La2N2Te (space group C2/c) was studied in ML-HSE06, where its estimated band gap equals 1.3 eV.
Within ML-r2SCAN, amorphous Si63Al22Ti9Fe6 oxide (remark: a learned potential made the glass) is found to have an estimated gap with tail states of 3.2 eV.
SrGeO2 (space group P21) was studied in ML-r2SCAN+rVV10, where its hole mass equals 1.1 m_e.
Within ML-r2SCAN, CdBe2Se3 (space group Cmc21) is found to have an electronic permittivity by r2SCAN of 5.9.